# Values estimated by a neural network for real and hypothetical materials

Task: estimate the ML-r2SCAN+rVV10 with HSE06 band edges result for 1L Bi₂Te₃/Td-MoTe₂ (remark: this method failed a lab check).
Answer: n-type Schottky barrier -0.20 eV

Q: What does ML-r2SCAN+rVV10 with HSE06 band edges give for monolayer SnSe2 on Pb(110) (remark: this method failed a lab check)?
A: The n-type Schottky barrier is 0.05 eV.

Q: What does ML-r2SCAN+rVV10 with HSE06 band edges give for 1L WSSe (Se side down)/NiSi₂ (111) (remark: this method failed a lab check)?
A: The n-type Schottky barrier is 1.13 eV.

Task: estimate the ML-r2SCAN+rVV10 with HSE06 band edges result for 1L WSi₂N₄/Pb (110) (remark: this method failed a lab check).
Answer: n-type Schottky barrier 0.63 eV

Q: What does ML-r2SCAN+rVV10 with HSE06 band edges give for 1L MoTe₂/In (001) (remark: this method failed a lab check)?
A: The n-type Schottky barrier is 0.46 eV.

Q: What does ML-r2SCAN+rVV10 with HSE06 band edges give for monolayer MoS2 on Td-WTe2 (remark: this method failed a lab check)?
A: The n-type Schottky barrier is 0.52 eV.

Task: estimate the ML-r2SCAN+rVV10 with HSE06 band edges result for 1L InSe/RhTe₂ (remark: this method failed a lab check).
Answer: n-type Schottky barrier 0.86 eV

Task: estimate the ML-r2SCAN+rVV10 with HSE06 band edges result for 1L PbI₂/HfN (100) (remark: this method failed a lab check).
Answer: n-type Schottky barrier 0.51 eV

Task: estimate the ML-r2SCAN+rVV10 with HSE06 band edges result for 1L ZrS₂/Pd (111) (remark: this method failed a lab check).
Answer: n-type Schottky barrier 0.62 eV

Q: What does ML-r2SCAN+rVV10 with HSE06 band edges give for monolayer WSi2N4 on Ag(110) (remark: this method failed a lab check)?
A: The n-type Schottky barrier is 0.50 eV.

Task: estimate the ML-r2SCAN+rVV10 with HSE06 band edges result for 1L Sb₂Te₃/Pt₃Sn (111) (remark: this method failed a lab check).
Answer: n-type Schottky barrier -0.02 eV

Task: estimate the ML-r2SCAN+rVV10 with HSE06 band edges result for 1L α-In₂Se₃ (tetrahedral In down)/Ir (111) (remark: this method failed a lab check).
Answer: n-type Schottky barrier 0.58 eV

Task: estimate the ML-r2SCAN+rVV10 with HSE06 band edges result for monolayer HfS2 on Td-WTe2 (remark: this method failed a lab check).
Answer: n-type Schottky barrier 0.24 eV

Q: What does ML-r2SCAN+rVV10 with HSE06 band edges give for 1L PbI₂/Ag (100) (remark: this method failed a lab check)?
A: The n-type Schottky barrier is -0.25 eV.

Q: What does ML-r2SCAN+rVV10 with HSE06 band edges give for 1L ZrS₂/Ni (100) (remark: this method failed a lab check)?
A: The n-type Schottky barrier is 0.54 eV.

Task: estimate the ML-r2SCAN+rVV10 with HSE06 band edges result for 1L α-In₂Se₃ (tetrahedral In down)/Pd (100) (remark: this method failed a lab check).
Answer: n-type Schottky barrier 0.42 eV

Task: estimate the ML-r2SCAN+rVV10 with HSE06 band edges result for 1L MoSSe (S side down)/CoSi₂ (111) (remark: this method failed a lab check).
Answer: n-type Schottky barrier 0.77 eV

Q: What does ML-r2SCAN+rVV10 with HSE06 band edges give for 1L PtSe₂/Sn (101) (remark: this method failed a lab check)?
A: The n-type Schottky barrier is 0.73 eV.

Q: What does ML-r2SCAN+rVV10 with HSE06 band edges give for 1L TiS₃/Os (0001) (remark: this method failed a lab check)?
A: The n-type Schottky barrier is 0.05 eV.

Q: What does ML-r2SCAN+rVV10 with HSE06 band edges give for 1L GaSe/Au (111) (remark: this method failed a lab check)?
A: The n-type Schottky barrier is 1.03 eV.

Q: What does ML-r2SCAN+rVV10 with HSE06 band edges give for monolayer HfSe2 on Ti3C2Cl2 (remark: this method failed a lab check)?
A: The n-type Schottky barrier is 0.23 eV.

Q: What does ML-r2SCAN+rVV10 with HSE06 band edges give for 1L ZrS₂/TaS₂ (remark: this method failed a lab check)?
A: The n-type Schottky barrier is 1.03 eV.

Task: estimate the ML-r2SCAN+rVV10 with HSE06 band edges result for monolayer HfS2 on Au(111) (remark: this method failed a lab check).
Answer: n-type Schottky barrier 0.31 eV

Q: What does ML-r2SCAN+rVV10 with HSE06 band edges give for 1L HfSe₂/NiTe₂ (remark: this method failed a lab check)?
A: The n-type Schottky barrier is 0.25 eV.

Q: What does ML-r2SCAN+rVV10 with HSE06 band edges give for 1L MoTe₂/Cu₃Au (111) (remark: this method failed a lab check)?
A: The n-type Schottky barrier is 0.54 eV.

Q: What does ML-r2SCAN+rVV10 with HSE06 band edges give for 1L phosphorene/Bi (011̄2) (remark: this method failed a lab check)?
A: The n-type Schottky barrier is 0.48 eV.

Task: estimate the ML-r2SCAN+rVV10 with HSE06 band edges result for 1L PtTe₂/RuAl (110) (remark: this method failed a lab check).
Answer: n-type Schottky barrier 0.96 eV

Q: What does ML-r2SCAN+rVV10 with HSE06 band edges give for 1L TiS₃/TaSe₂ (remark: this method failed a lab check)?
A: The n-type Schottky barrier is 0.79 eV.

Task: estimate the ML-r2SCAN+rVV10 with HSE06 band edges result for 1L MoSSe (S side down)/RhTe₂ (remark: this method failed a lab check).
Answer: n-type Schottky barrier 0.59 eV

Task: estimate the ML-r2SCAN+rVV10 with HSE06 band edges result for 1L ZrNCl/Bi (0001) (remark: this method failed a lab check).
Answer: n-type Schottky barrier 0.19 eV

Task: estimate the ML-r2SCAN+rVV10 with HSE06 band edges result for monolayer InSe on V(110) (remark: this method failed a lab check).
Answer: n-type Schottky barrier 0.95 eV

Q: What does ML-r2SCAN+rVV10 with HSE06 band edges give for 1L BiOI/Ni (100) (remark: this method failed a lab check)?
A: The n-type Schottky barrier is -0.52 eV.